ZrN/Ge (100) interface | ML-r2SCAN with HSE06 band edges (remark: this method failed a lab check) | Schottky barrier Φ$_p$: 0.02 eV
ZrGa$_2$/O-terminated diamond (100) interface | ML-r2SCAN with HSE06 band edges (remark: this method failed a lab check) | Schottky barrier Φ$_p$: 2.03 eV
VN/InP (110) interface | ML-r2SCAN with HSE06 band edges (remark: this method failed a lab check) | Schottky barrier Φ$_p$: 0.99 eV
ZrGa$_2$/BeTe (001) interface | ML-r2SCAN with HSE06 band edges (remark: this method failed a lab check) | Schottky barrier Φ$_p$: 0.73 eV
Lu/GaN (000$\bar{1}$) interface | ML-r2SCAN with HSE06 band edges (remark: this method failed a lab check) | Schottky barrier Φ$_p$: 2.94 eV
NbCrN/ZnO (10$\bar{1}$0) interface | ML-r2SCAN with HSE06 band edges (remark: this method failed a lab check) | Schottky barrier Φ$_p$: 2.59 eV
VPd$_2$/AlAs (110) interface | ML-r2SCAN with HSE06 band edges (remark: this method failed a lab check) | Schottky barrier Φ$_p$: 1.05 eV
ZrOs/GaP (110) interface | ML-r2SCAN with HSE06 band edges (remark: this method failed a lab check) | Schottky barrier Φ$_p$: 1.20 eV
V$_3$Pt/AlP (001) interface | ML-r2SCAN with HSE06 band edges (remark: this method failed a lab check) | Schottky barrier Φ$_p$: 1.58 eV
ScSe/diamond (110) interface | ML-r2SCAN with HSE06 band edges (remark: this method failed a lab check) | Schottky barrier Φ$_p$: 1.01 eV
Y$_3$Si$_5$/SiGe (100) interface | ML-r2SCAN with HSE06 band edges (remark: this method failed a lab check) | Schottky barrier Φ$_p$: 0.61 eV
CuAl/GaN (10$\bar{1}$0) interface | ML-r2SCAN with HSE06 band edges (remark: this method failed a lab check) | Schottky barrier Φ$_p$: 2.35 eV
Y5Ge3 on 3C-SiC(001) | ML-r2SCAN with HSE06 band edges (remark: this method failed a lab check) | Schottky barrier Φ$_p$: 1.81 eV
AuGa$_2$/AlGaN$_2$ (000$\bar{1}$) interface | ML-r2SCAN with HSE06 band edges (remark: this method failed a lab check) | Schottky barrier Φ$_p$: 2.04 eV
LaRh$_3$/InAlP$_2$ (001) interface | ML-r2SCAN with HSE06 band edges (remark: this method failed a lab check) | Schottky barrier Φ$_p$: 1.26 eV
Au2Bi on AlSb(001) | ML-r2SCAN with HSE06 band edges (remark: this method failed a lab check) | Schottky barrier Φ$_p$: 0.53 eV
AuGa/Si (100) interface | ML-r2SCAN with HSE06 band edges (remark: this method failed a lab check) | Schottky barrier Φ$_p$: 0.43 eV
YRh/GaP (100) interface | ML-r2SCAN with HSE06 band edges (remark: this method failed a lab check) | Schottky barrier Φ$_p$: 1.37 eV
ScSb on Ge(110) | ML-r2SCAN with HSE06 band edges (remark: this method failed a lab check) | Schottky barrier Φ$_p$: 0.17 eV
Ca$_2$N/α-Ga$_2$O$_3$ (0001) interface | ML-r2SCAN with HSE06 band edges (remark: this method failed a lab check) | Schottky barrier Φ$_p$: 4.59 eV
Ti$_2$Ga/diamond (100) interface | ML-r2SCAN with HSE06 band edges (remark: this method failed a lab check) | Schottky barrier Φ$_p$: 1.51 eV
Ni$_2$B/Si (100) interface | ML-r2SCAN with HSE06 band edges (remark: this method failed a lab check) | Schottky barrier Φ$_p$: 0.56 eV
Ti$_2$AlN/SiGe (110) interface | ML-r2SCAN with HSE06 band edges (remark: this method failed a lab check) | Schottky barrier Φ$_p$: 0.47 eV
NiAs$_2$/CdS (10$\bar{1}$0) interface | ML-r2SCAN with HSE06 band edges (remark: this method failed a lab check) | Schottky barrier Φ$_p$: 1.68 eV